Estimates, from a fitted model

Table. ML-estimated band gap [eV].
Cd$_{2}$BaS$_{3}$: 2.8
Pb$_{0.96}$Sr$_{0.04}$Te [Fm-3m]: 0.37
Cu$_{2}$GeSe$_{0.5}$S$_{2.5}$: 1.5
CoH$_{16}$Cl$_{2}$O$_{16}$ [P2$_{1}$/c]: 4.4
K$_{0.03}$Na$_{0.97}$Si: 1.6
AgCr$_{3}$As$_{2}$Se$_{2}$: 0.56
Sm$_{0.95}$Ga$_{0.05}$PO$_{4}$: 7.5
VRb$_{2}$CsS$_{4}$: 2.3
Fe$_{2}$ZnTe$_{3}$O$_{10}$: 2.5
Cd$_{3}$As$_{1.3}$P$_{0.7}$ [P4$_{2}$/nmc]: 0.20
Al$_{0.91}$Ga$_{0.09}$As$_{0.56}$Sb$_{0.44}$ [F-43m]: 1.6
Co$_{2}$CdSe$_{4}$: 0.63
LiSb$_{3}$Sr$_{0.15}$Pb$_{0.85}$S$_{6}$: 1.5
NbCsGeO$_{5}$: 3.8
Hg3PSe4Br: 2.3
Mg$_{2}$As$_{2}$Se$_{5}$: 1.7